Neural-network predictions for materials that may not exist (not calculations).

| Compound | Space group | Functional | Work function [eV] |
|---|---|---|---|
| (001) Sc5Te4N2 surface | Cmcm | ML-r²SCAN | 4.3 |